Machine-learning estimates (not calculations):

[ML-r2SCAN on a learned potential's paths] CsS3 (#221), S vacancy hopping, path: the easiest: migration energy ΔEm = 0.6 eV
[ML-r2SCAN+rVV10 on a learned potential's paths] ZnAl2SnP4 (#121), Al diffusing interstitially, ion charge: 1, path: the easiest: migration energy ΔEm = 1.4 eV
[ML-r2SCAN on a learned potential's paths] Li3SbS4 (#121), Li vacancy hopping, ion charge: 1, path: the easiest: migration energy ΔEm = 0.5 eV
[ML-r2SCAN on a learned potential's paths] HfZnGe2 (#164), Ge vacancy hopping, path: the easiest: migration energy ΔEm = 0.5 eV
[ML-r2SCAN on a learned potential's paths] Sr6TiO8 (P-421m), Sr migration by the vacancy mechanism, charge: 2, path: the easiest: migration energy ΔEm = 0.9 eV
[ML-r2SCAN on a learned potential's paths] LuGaO3 (#62), Lu vacancy hopping, ion charge: 3, path: the easiest: migration energy ΔEm = 3.5 eV
[ML-r2SCAN on a learned potential's paths] CaAl2O4 (#227), O vacancy hopping, ion charge: -2, path: the easiest: migration energy ΔEm = 0.5 eV
[ML-HSE06 on a learned potential's paths] SrHfMoSe3O3 (P-31c), Sr migration by the vacancy mechanism, charge: 2, path: the easiest: migration energy ΔEm = 1.7 eV
[ML-r2SCAN on a learned potential's paths] ordered PdSn0.5Ge0.5 (#14), Sn vacancy hopping, path: the easiest: migration energy ΔEm = 1.0 eV
[ML-r2SCAN on a learned potential's paths] Sc3GeC (Pm-3m), C migration by the vacancy mechanism, path: the easiest: migration energy ΔEm = 3.9 eV
[ML-HSE06 on a learned potential's paths] Al2SnS4 (#97), Sn diffusing interstitially, ion charge: 2, path: the easiest: migration energy ΔEm = 0.5 eV
[ML-r2SCAN+rVV10 on a learned potential's paths] MgGaSbS (#160), S diffusing interstitially, path: the easiest: migration energy ΔEm = 0.7 eV
[ML-r2SCAN on a learned potential's paths] Ba3B14 (#123), Ba diffusing interstitially, path: the easiest: migration energy ΔEm = 1.3 eV
[ML-HSE06 on a learned potential's paths] MnSe (#216), Mn vacancy hopping, ion charge: 2, path: the easiest: migration energy ΔEm = 0.8 eV
[ML-r2SCAN on a learned potential's paths] Ba2Zr7O16 (#148), Ba vacancy hopping, ion charge: 2, path: the easiest: migration energy ΔEm = 1.3 eV
[ML-r2SCAN on a learned potential's paths] Fe13Si3 (#221), Fe vacancy hopping, path: the easiest: migration energy ΔEm = 0.5 eV